Neural-network predictions for real and hypothetical materials (not calculations)

At the ML-r²SCAN level, monoclinic K16Mo7Se29 (space group Pm, #6) shows a shear modulus of 6 GPa. According to ML-r²SCAN, rhombohedral Ba3(BO3)2 (space group R-3c, #167) has a shear modulus of 22 GPa.